the SnO2(100)/Rh(111) interface was studied in ML-r2SCAN+rVV10 with HSE06 band edges, where its barrier height ΦBn equals 0.20 eV. the SrZn2As2(10-11)/CuInS2(110) heterointerface was studied in ML-r2SCAN+rVV10 with HSE06 band edges, where its VBO (SrZn2As2 relative to CuInS2) equals 0.83 eV. Within ML-r2SCAN, the triclinic Bi2Al8O15 (100) surface in P-1 is found to have an E_surf of 0.86 J/m2. Be_B in rhombohedral Sr7Hf(BO3)6 in R-3 (growth conditions giving the lowest defect formation energy) was studied in ML-r2SCAN with HSE06 band edges (remark: further charges may be stable), where its formation energy ΔEf with the Fermi level at the center of the bandgap equals 0.78 eV. monoclinic CeOs in Cm was studied in ML-r2SCAN, where its bare plasma frequency ωpl equals 1.88 eV. Within ML-r2SCAN+rVV10, the monoclinic Al2Si2O7 (101) surface in P21/m is found to have an E_surf of 1.19 J/m2. Within ML-r2SCAN with hybrid band edges, amorphous Si0.9Dy0.1O1.95 on GaN (remark: a learned potential made the glass; this method failed a lab check; 4f levels left out) is found to have a CBO (Si0.9Dy0.1O1.95 relative to GaN) of 3.78 eV. an AlGaAs (Al fraction 0.75)/AlAs heterostructure, (001) orientation, at the in-plane lattice constant of GaAs0.375P0.625 was studied in ML-HSE06 + SOC (remark: this method failed a lab check), where its CBO (AlAs relative to Al0.75Ga0.25As) equals -0.15 eV. Within an ML model of a dielectric-dependent hybrid + SOC, SrZr0.25Hf0.75O3/La0.5Bi0.5AlO3 on SrHf0.25Ti0.75O3(001) (remark: this method failed a lab check) is found to have a CBO (La0.5Bi0.5AlO3 relative to SrZr0.25Hf0.75O3) of -1.37 eV. monoclinic BeGeAsP in Cc was studied in ML-G0W0 with spin-orbit coupling, where its estimated energy band gap equals 1.54 eV. amorphous Ta83Bi12Ti5 oxide was studied in ML-r2SCAN+rVV10 (remark: a learned potential made the glass), where its mass density equals 7.58 g/cc. Within ML-r2SCAN, from the Fermi surface, tetragonal La4Si6Ni9Pd in P4/mmm is found to have a mean plasma frequency of 3.78 eV. Mg2SnSiP4 in I-4 was studied in ML-r2SCAN+rVV10, where its CBM effective mass equals 0.52 m₀. Within ML-r2SCAN+U, tetragonal Ba2Ca3Cu4PbO10 in P4/mmm is found to have a bulk elastic modulus of 110 GPa. The (001) surface of NaSr2Nb3O10 in P4/mmm was studied in ML-r2SCAN, where its ionization energy equals 5.77 eV. Within ML-r2SCAN+rVV10, orthorhombic Rb3RhI3Br3 in Immm is found to have an estimated energy band gap of 1.15 eV.